These calculated values have been blurred a little, so none is exact.

The approximate HSE06 hybrid DFT functional places the charge-state transition level (−1/0) under the CBM for Ga on Hf's site next to Ta on Hf's site in HfZrO4 (Pc, an ordered alloy) at 1.3 eV.
For a system consisting of R-3 MnTiO3(10-14) on R-3c LaAlO3(11-20), the approximate r2SCAN+rVV10 with HSE06 band edges VBO (film relative to the substrate) is 0.3 eV.
Result for BaS3 (001) [P-42_1m] grown on RbH (100) [Fm-3m], approximate r2SCAN+rVV10 with HSE06 band edges level, VBO (film relative to the substrate): about -1.67 eV.
For CsPbF3 (100) [Pm-3m]/Ca2ZnN2 (001) [I4/mmm], approximate r2SCAN+rVV10 gives the ideal work of separation (W_sep) as about 1.1 J/m^2.
For a system consisting of W-doped Mo at 900 K, the approximate r2SCAN meta-GGA Gibbs free energy of grain boundary segregation is -0.04 eV.
If approximate HSE06 hybrid DFT is used for As on Si's site next to O on C's site in 4H-SiC (P63mc), the resulting E_bind (Fermi energy at mid-gap, energy released on pairing) is about 1.01 eV.
Note on a SnS/ZrNCl van der Waals heterostructure (remark: unreliable, as it has next to no gap): CBO (top layer relative to the bottom layer) with approximate r2SCAN+rVV10 with HSE06 band edges is about 1.60 eV.
In the approximate r2SCAN meta-GGA description of diffusion of interstitial Mn in polar orthorhombic hafnium oxide (neutral charge state, unpaired electrons: 1) (remark: If the spin changes on the way, to 3 unpaired electrons, the barrier in r2SCAN could be as low as 1.61 eV; If the spin changes on the way, to 3 unpaired electrons, the barrier in HSE06 could be as low as 1.47 eV), the upper bound on the migration barrier in the (0 1 0) plane is about 2.85 eV.
For diffusion of O-site N via O vacancies in corundum alumina (1- charge state) (remark: At the highest saddle the closed shell isn't the lowest electronic state), the highest solute-jump saddle-point energy Esp expected from approximate HSE06 hybrid DFT is 4.75 eV.
The E_bind (Ga(Al)^{×} + Hf(Al)^{•} → (Ga(Al)-Hf(Al))^{•}, energy released on pairing) obtained with approximate HSE06 hybrid DFT for a Ga–Hf defect pair (GaAl–HfAl) in theta-alumina is -0.02 eV.
Checked the approximate HSE06 + SOC electron SBH shift for the arsenic dopant replacing silicon at site 4 of atomic plane 3 (coordinated by 4 Si) at the interface between silicon and amorphous Ti0.50Si0.50, sample 15 and got about -0.61 eV.
Estimated migration barrier height along [0 0 1] for diffusion of interstitial vanadium in α-quartz silica (2+ charge state, unpaired electrons: 3) (approximate r2SCAN meta-GGA): about 0.76 eV.
